| Formula | Symmetry | System | Method | Remark | Result |
|---|---|---|---|---|---|
| FeAgGa | P4/nmm | - | ML-DFT (r2SCAN) | - | ħω_p 5.9 eV |
| Li$_5$Ti$_{12}$Os$_6$Rh$_2$ | C2/m | - | ML-DFT (PBEsol) | - | ΔH$_f$ -0.4 eV/atom |
| Mg$_{0.8125}$Hg$_{0.1875}$S/AlP$_{0.125}$As$_{0.875}$ heterojunction, strained to GaAs (001) | - | - | ML-HSE06+SOC | this method failed a lab check | valence band discontinuity ΔE$_v$ (positive if higher in the first layer) -1.5 eV |
| In$_5$SnSb$_3$Te | P1 | interstitial H (H$_{\mathrm{i}}$) | an ML model of the study of a defect (r2SCAN+rVV10, against HSE06's band edges) | further charges may be stable | defect formation energy (DFE) with E$_F$ at the center of the band gap, under defect-favoring growth conditions 1.4 eV |
| Ge$_3$Se$_7$ | C222 | absolute temperature 300 K | ML-r2SCAN+rVV10 | - | lattice thermal conductivity without isotope scattering 1.7 W/mK |
| crystalline Re gate electrode on amorphous HfSiO$_4$ | - | - | ML-DFT (r2SCAN) | a learned potential made the glass | unrelaxed work of separation 1.2 J/m2 |
| amorphous La0.6Ca0.4O1.3 on monolayer MoS2 | - | - | ML-r2SCAN with hybrid band edges | a learned potential made the glass; this method failed a lab check | ΔE$_c$ (insulator relative to the semiconductor) 3.5 eV |
| Pd contact to O-terminated diamond(110) | - | - | ML-DFT (r2SCAN) | - | energy per unit interface area 2.5 J/m2 |
| GaCrO4 | P32 | (02-21) surface | ML-r2SCAN+U+rVV10 | - | ionization energy 6.9 eV |
| Cu host with Cd solute at T = 500 K | - | - | ML-DFT (r2SCAN) | - | Gibbs free energy of grain boundary segregation -0.5 eV |
| amorphous Zr$_{0.86}$Y$_{0.14}$O$_x$ | - | - | ML-DFT (r2SCAN) | a learned potential made the glass | low-frequency dielectric constant 23 |
| CH7NO | Pbca | (100) surface | an ML model of the study of adsorption in HSE06 (starting from r2SCAN's structures) | - | HSE06 ΔE$_{ads}$(F) 1.5 eV |